Estimates, from a fitted model

# ML-estimated C44 [GPa]; ML-estimated melting point T_m [K]; ML-estimated formation enthalpy [eV/atom]; ML-estimated thermal conductivity [W/(cm K)]
Ir54Pr23Al23 (Fm-3m), 48 1946 -0.79 0.14
AuI3, 8 504 -0.06 0.0071
Mg0.68Fe0.32O, 110 2170 -2.58 0.08
Sn3As2W6O27, 36 1258 -1.98 0.020
MoNbTi, 48 2143 -0.12 0.28
Ga7Bi, 24 468 -0.02 0.15
Mo3Sb6.6Te0.4, 67 1473 -0.11 0.043
Mo3Sb4.2Te2.8, 69 1462 -0.20 0.031
Nb0.63Mo0.37B2, 220 3004 -0.62 0.67
Cl3RbZn, 7.0 596 -1.84 0.0072
Sc2MoO6, 68 2035 -3.04 0.058
NbTiRh, 67 1862 -0.52 0.17
Li2PdW3F24, 15 492 -2.51 0.012
Ti(WO4)2, 29 1591 -2.46 0.037
C0.06Zr1.94Ni, 32 1438 -0.42 0.056
Sn0.2Ge0.8, 47 814 0.02 0.079
CrCoPt (Fm-3m, #225), 130 1720 -0.14 0.21
YbAlFe, 41 1190 -0.29 0.10
LaAgPRhO6, 46 1579 -2.23 0.019
YB (Fm-3m, #225), 44 1987 -0.53 0.30
Ni1.216Cu1.824Al0.88Ta0.08, 80 1315 -0.28 0.42
Au1.782K0.018Se (Fm-3m, #225), 7.8 908 0.01 0.047
Al0.89Mn0.11, 53 1101 -0.12 0.27
Ti0.99W0.01O2 (P4_2/mnm, #136), 120 2139 -3.26 0.068